{"formula": "BaYNiS3", "sg": "Cmcm", "case": "neutral S vacancy, S-rich", "xc": "ML-DFT-r2SCAN", "E_form [eV]": 3.68}